Estimates, from a fitted model

Columns: ML-estimated optical dielectric constant; ML-estimated volume per atom [Å³]; ML-estimated heat conductivity [W/m·K]
GaS0.2Se0.8, 7.2, 23.7, 9.2
CuPS1.64Se0.36, 9.2, 18.98, 1.45
Zn(InF4)2, 2.19, 12.87, 2.92
Re0.04V0.96O2, 8.1, 10.17, 3.37
S2O7, 2.39, 14.62, 2.73
MnZnS2, 5.2, 20.6, 5.01
LiNbSiO5 [#62], 3.64, 11.62, 3.13
BeP2, 8.4, 16.01, 37.9
Ba2Fe12Ni2O22, 5.2, 11.73, 4.56
ZrPCl, 7.2, 22.9, 5.3
As2GaLi3, 8.5, 17.70, 4.82
Nb2CuN5, 13.0, 11.50, 9.3
RbBi3P2O2, 10.1, 25.5, 2.14
SrEuCu2S4, 7.6, 20.8, 1.30
La3O4, 4.54, 16.88, 6.1
Sr3Lu2H12, 4.60, 12.00, 3.31
Ba2Sc12Mn2O22, 4.21, 12.33, 3.56
FeGd2MnO6, 5.5, 11.63, 2.74
Fe2W4O11, 6.5, 11.11, 6.2
Cr0.2Mn0.8S, 7.5, 19.03, 2.29
ZnI, 4.97, 32.8, 2.59